crystal; space group; theory; optical absorption coefficient for vertical transitions at a wavelength of 589 nm [per μm]
monoclinic O4 Ti1 Tl4; P2_1/c; ML-r2SCAN+rVV10 shifted to the HSE06 gap; 0.0
trigonal Ca1 Cl3 F18 K1; P3; ML-r2SCAN shifted to the HSE06 gap; 0.0
rhombohedral F25 Fe4 H3 Mn8; R-3c; ML-r2SCAN+U shifted to the HSE06 gap; 0.0
monoclinic Br12 Ge5 In1; C2/m; ML-r2SCAN+U+rVV10 shifted to the HSE06 gap; 0.2
hexagonal ordered KSe0.875S0.125; P6_3/mmc; ML-r2SCAN+rVV10 shifted to the HSE06 gap; 0.3
orthorhombic Cs1 I3 Li1 Rb1; Cmcm; ML-r2SCAN+rVV10 shifted to the HSE06 gap; 0.0
monoclinic Cl4 Cs2 K1 Rb1; P2/m; ML-r2SCAN+rVV10 shifted to the HSE06 gap; 0.0
triclinic Fe3 Mn2 O24 P6 Pt1; P1; ML-r2SCAN+U shifted to the HSE06 gap; 6.7
Rb2TiSi3O9; R3; ML-r2SCAN shifted to the HSE06 gap; 0.0
monoclinic Ac1 N3 Nb1 Rb1; C2/c; ML-r2SCAN shifted to the HSE06 gap; 0.0
orthorhombic Cu2 F1 O2 Rh1; C222_1; ML-r2SCAN shifted to the HSE06 gap; 7.7
monoclinic C4H10Cl4VSe2; P2_1; ML-r2SCAN+rVV10 shifted to the HSE06 gap; 0.0